Throughout this document, values are a machine-learned model's estimates of what the named functional would produce, not calculations or measurements. Some random noise has been added.

Property: dopant segregation energy; system: Sb occupying one Si site at the buried interface of AgZn-covered Si(111) (remark: an idealized interface); surrogate r2SCAN value: -1.54 eV.
With the surrogate r2SCAN functional, the bulk-to-interface segregation energy for interstitial Ru at the Si(001) face beneath a layer of AuCu (remark: an idealized interface) works out to -1.5 eV.
The value we adopt for the surrogate r2SCAN interface segregation energy (lowest-energy interface site minus semiconductor bulk site) of an extra Al atom between lattice sites at the interface between amorphous Al0.8Y0.2O1.5 and Ge(001) (remark: an idealized interface; a learned potential made the glass) is -4.6 eV.
The surrogate r2SCAN prediction for the dopant segregation energy of substitutional Se on the Si site at the junction of LaCu2 and Si(111) (remark: an idealized interface) is about -2.33 eV.
The value we adopt for the surrogate r2SCAN interface segregation energy (lowest-energy interface site minus semiconductor bulk site) of one Li atom in an interstitial position placed at the amorphous Zr0.8Sc0.2O1.9-on-Ge(001) interface (remark: an idealized interface; a learned potential made the glass) is -2.5 eV.
For one S atom in an interstitial position in the interfacial region of La/Ge(001) (remark: an idealized interface), the segregation energy (best interface site versus semiconductor bulk, negative values favour pile-up) at the surrogate r2SCAN level of theory is -4.3 eV.
The table lists the surrogate r2SCAN dopant segregation energy (best interface site relative to the semiconductor interior, negative if the interface is preferred) for the Cr interstitial at the plane of contact between amorphous HfTiO4 and Si(001) (remark: an idealized interface; a learned potential made the glass) as 0.6 eV.
The surrogate r2SCAN functional places the best-site segregation energy (interface minus semiconductor interior) for an interface between Cr3Si and SiGe(001) containing the Bi-on-Si substitution (remark: an idealized interface) at -0.9 eV.
